These calculated values have been blurred a little, so none is exact

Q: What does approximate HSE06 hybrid DFT give for the Lu–F complex (Lu_Hf–F_O) in monoclinic HfO2?
A: The binding energy of the complex (Fermi level in the middle of the gap, isolated defects minus complex) is 0.87 eV.